Estimated by a model fitted to DFT

ML-HSE06 run on zinc-blende GaAs, Cu on Ga's site next to La on Ga's site (remark: shallow levels aren't counted) finished: energy of the -1/-2 transition above the valence band top = 0.55 eV
surrogate HSE06 run on bixbyite In2O3, nearest-neighbor pair of Si substituting for In and Se on the O site (remark: shallow levels aren't counted) finished: position of the +3/+1 level above the VBM = 1.22 eV